Machine-learning estimates, not calculations

Crystal  Method  Remark  Work of separation [J/m²]
cubic SrMg(100)/orthorhombic V₃B₄(110)  surrogate r²SCAN+rVV10  -  2.5
cubic Ca₃PN(110)/trigonal SiO₂(101̄1)  surrogate r²SCAN+rVV10  -  2.4
Pm-3m HoTl(110) on I4/mcm Hf2Ge(112)  surrogate r²SCAN+rVV10  -  2.7
W(110) (Im3̄m)/tetragonal Sr₂ZnN₂(001)  surrogate r²SCAN+rVV10  this method failed a lab check: work of separation  1.1